Estimates, from a fitted model

# ML-estimated Debye temperature [K]; ML-estimated mean atomic volume [Å³]; ML-estimated bulk modulus [GPa]; ML-estimated T_m [kelvin]; ML-estimated room-temperature thermal conductivity [W/m·K]
CuCl3 180 23.8 12.7 386 1.68
CuPb3F14 202 14.55 26.5 603 1.33
DyAg2Pb 172 21.8 75 1260 24.4
CuPt2Se3 207 19.54 88 1153 2.33
FeBi2Pt 174 21.4 96 1018 8.4
LaP2Pt3 246 17.59 167 1637 8.8
Ba2CuO3 (Immm) 335 17.10 95 1815 2.01
Gd3P4Pt3 253 18.51 126 1806 7.2